## Sr$_{3}$BiN(100) on top of PbZrO$_{3}$(001)
ML-r2SCAN+rVV10 with HSE06 band edges results
valence offset (film less substrate): 2.83 eV

## LiCl(100) on top of LaTaO$_{4}$(011)
ML-r2SCAN+rVV10 with HSE06 band edges results
valence offset (film less substrate): -0.13 eV

## Fm-3m LiCl(100) on Pm-3m RbAu(100)
ML-r2SCAN+rVV10 with HSE06 band edges results
valence offset (film less substrate): -3.80 eV

## ZrSiO$_{4}$(110) on top of PbZrO$_{3}$(100)
ML-r2SCAN+rVV10 with HSE06 band edges results
valence offset (film less substrate): -3.11 eV

## P63/m Ba4Ta2O9(0001) on P-4m2 InGaSb2(001) [zincblende (100)]
ML-r2SCAN+rVV10 with HSE06 band edges results
valence offset (film less substrate): -3.12 eV

## ZnGeN$_{2}$(100) on top of Sb$_{2}$Te$_{3}$(0001)
ML-r2SCAN+rVV10 with HSE06 band edges results
valence offset (film less substrate): -1.36 eV

## LiNbO$_{2}$(0001) on top of KBr(100)
ML-r2SCAN+rVV10 with HSE06 band edges results
valence offset (film less substrate): 4.00 eV

## Pa-3 RuS2(100) on P63/m PrBr3(10-10)
ML-r2SCAN+rVV10 with HSE06 band edges results
remark: 4f levels left out
valence offset (film less substrate): 1.65 eV

## LiZnN(110) on top of TiO$_{2}$(101) (I4$_{1}$/amd)
ML-r2SCAN+rVV10 with HSE06 band edges results
valence offset (film less substrate): 2.70 eV

## NaBr(110) on top of GaAs(110)
ML-r2SCAN+rVV10 with HSE06 band edges results
valence offset (film less substrate): -2.90 eV

## tetragonal ZrO$_{2}$(100) on top of WSe$_{2}$(0001)
ML-r2SCAN+rVV10 with HSE06 band edges results
valence offset (film less substrate): -1.79 eV

## BaSrTi$_{2}$O$_{6}$(100) [perovskite (110)] on top of Ca$_{3}$AsN(001), coincidence cell 2
ML-r2SCAN+rVV10 with HSE06 band edges results
valence offset (film less substrate): -3.36 eV

## GaAs(110) on top of HoNiSb(110)
ML-r2SCAN+rVV10 with HSE06 band edges results
remark: 4f levels left out
valence offset (film less substrate): -0.40 eV

## Li$_{3}$Sb(111) on top of AuI(001)
ML-r2SCAN+rVV10 with HSE06 band edges results
valence offset (film less substrate): 1.65 eV

## HgCdTe$_{2}$(001) [zincblende (100)] on top of CdBr$_{2}$(0001) [4H polytype]
ML-r2SCAN+rVV10 with HSE06 band edges results
valence offset (film less substrate): 2.94 eV

## PbBr$_{2}$(100) on top of AlInAs$_{2}$(001) [zincblende (100)]
ML-r2SCAN+rVV10 with HSE06 band edges results
valence offset (film less substrate): -2.10 eV